| crystal | symmetry | system | method | remark | result |
|---|---|---|---|---|---|
| hexagonal BaLiP | P-6m2 | Ir_Li | ML-r2SCAN+rVV10 with HSE06 band edges | further charges may be stable | (+1/0) level relative to the valence band maximum 0.7 eV |
| amorphous As-Se-Ga (29 at.% Se and 24 at.% Ga, balance As) | - | - | ML-r2SCAN+rVV10 | a learned potential made the glass | Young's modulus 35 GPa |
| orthorhombic CuO5Sc3 | Pmn2_1 | - | ML-DFT (r2SCAN) | without LO-TO splitting | highest optical phonon frequency at Γ 697 cm^-1 |
| KZn4As3 | P4/mmm | - | ML-DFT (r2SCAN) | - | clamped-ion permittivity ε_∞ computed with the r2SCAN functional 10 |
| Zr3O(0001)/rhombohedral Ga2O3(0001) | - | - | ML-r2SCAN+rVV10 with HSE06 band edges | this method failed a lab check | Schottky barrier to the conduction band 0.3 eV |
| orthorhombic Cu2O3Si | P2_12_12_1 | at 300 K | ML-DFT (r2SCAN) | - | lattice thermal conductivity without isotope scattering 2.2 W/(m·K) |
| orthorhombic MgO3Sn | Pnma | V_O | ML-hybrid DFT (HSE06) | further charges may be stable | (+1/0) level relative to the valence band maximum 3.0 eV |
| (31-1) monoclinic Hf3Pb2S8 surface | C2/m | from the bulk band edges | ML-DFT (r2SCAN) | - | ionisation energy 5.8 eV |
| hexagonal Be3MgO4 | P-62c | - | ML-DFT (r2SCAN) | - | static relative permittivity 7 |
| (310) orthorhombic Ca3Mn2O7 surface | Cmc2_1 | from the bulk band edges | ML-DFT (r2SCAN) | - | ionisation energy 5.6 eV |
| (001) tetragonal Ga4Ru5Zr surface | P4/mmm | - | ML-RPBE | - | ΔE_OH* (RPBE) -0.3 eV |
| amorphous Zr-B-Hf (24 at.% B and 23 at.% Hf, balance Zr) | - | - | ML-DFT (r2SCAN) | a learned potential made the glass | energy of formation from the elements -0.1 eV atom⁻¹ |
| RbAg3Cr4Te8 | R-3m | - | ML-r2SCAN+rVV10 | - | ΔE_f -0.4 eV atom⁻¹ |
| monolayer PtSe2 on Ag(110) | - | - | ML-r2SCAN+rVV10 | - | unrelaxed separation energy per unit area 0.9 J/m^2 |
| BaLaMn2O5 | P4/mmm | - | ML-r2SCAN+U | - | ħω_p 2.3 eV |
| amorphous SiO2/HfO2 stack with an oxide layer whose cations are 75% lithium and 25% beryllium | - | - | ML-DFT (r2SCAN) | a learned potential made the glass; this method failed a lab check; the HfO2 is largely crystalline | ΔV_T -0.68 V |